Rough figures, taken from calculations and perturbed at random

HfZrO4 in Pc, one N atom in place of a host O atom directly beside the Ta_Hf substitutional defect, an ordered alloy; approximate HSE06; -1/-2 thermodynamic level (from VBM): 5.08 eV
monoclinic HfO2, In_Hf-La_Hf pair; approximate HSE06 (remark: the host may rearrange around In_Hf–La_Hf(+1); a lower state of In_Hf–La_Hf(+1) may be missing; the host may rearrange around In_Hf–La_Hf(0)); +1/0 level relative to the VBM: 0.16 eV
4H-SiC, empty Si lattice site next to the C vacancy; approximate HSE06; thermodynamic charge transition level (-2/-3) from the valence band: 2.44 eV
monoclinic ZrO2, substitutional N on the O site in the first coordination shell of C on the O sublattice; approximate HSE06 (remark: a level of C_O–N_O may be missing); position of the +1/-3 level above the VBM: 3.67 eV